According to ML-DFT (PBEsol), a (1 0 5)-oriented OsAcGe3 surface (space group I4mm) has a surface energy of 1.3 J/m².

At the ML-DFT (r2SCAN) level, a (1 1 2)-oriented Y9Ge10Pt13 surface (space group I4/mmm) shows a surface energy of 1.3 J/m².

According to ML-DFT (r2SCAN), a (1 0 0)-oriented V7NbLa8O32 surface (space group P1) has a surface energy of 0.6 J/m².

At the ML-DFT (r2SCAN) level, a (1 1 -2)-oriented CdY2F8 surface (space group P21/c) shows a surface energy of 0.6 J/m².